{"formula": "a-SiO2/a-HfO2 interface with Al–Mg oxide interlayer (cation ratio 50:50)", "xc": "ML-r²SCAN", "remark": "a learned potential made the glass; this method failed a lab check; the HfO2 is largely crystalline", "V_t shift [V]": -0.129}
{"formula": "a-SiO2/a-HfO2 interface with La–Sn oxide interlayer (cation ratio 50:50)", "xc": "ML-r²SCAN", "remark": "a learned potential made the glass; this method failed a lab check; the HfO2 is largely crystalline", "V_t shift [V]": -0.366}
{"formula": "a-SiO2/a-HfO2 interface with Rb–Mg oxide interlayer (cation ratio 75:25)", "xc": "ML-r²SCAN", "remark": "a learned potential made the glass; this method failed a lab check; the HfO2 is largely crystalline", "V_t shift [V]": -1.785}
{"formula": "a-SiO2/a-HfO2 interface with Ce–Ti oxide interlayer (cation ratio 75:25)", "xc": "ML-r²SCAN", "remark": "a learned potential made the glass; this method failed a lab check; the HfO2 is largely crystalline", "V_t shift [V]": -0.449}
{"formula": "amorphous SiO2/HfO2 with an oxide layer of 75% Gd and 25% Ga", "xc": "ML-r²SCAN", "remark": "a learned potential made the glass; this method failed a lab check; the HfO2 is largely crystalline", "V_t shift [V]": -0.345}
{"formula": "a-SiO2/a-HfO2 interface with Ho–U oxide interlayer (cation ratio 75:25)", "xc": "ML-r²SCAN", "remark": "a learned potential made the glass; this method failed a lab check; the HfO2 is largely crystalline", "V_t shift [V]": -0.231}
{"formula": "a-SiO2/a-HfO2 interface with In–Ra oxide interlayer (cation ratio 75:25)", "xc": "ML-r²SCAN", "remark": "a learned potential made the glass; this method failed a lab check; the HfO2 is largely crystalline", "V_t shift [V]": -0.572}
{"formula": "amorphous SiO2/HfO2 with an oxide layer of 50% W and 50% Yb, at 10.9×10¹⁴ cations/cm²", "xc": "ML-r²SCAN", "remark": "a learned potential made the glass; this method failed a lab check; the HfO2 is largely crystalline", "V_t shift [V]": -0.102}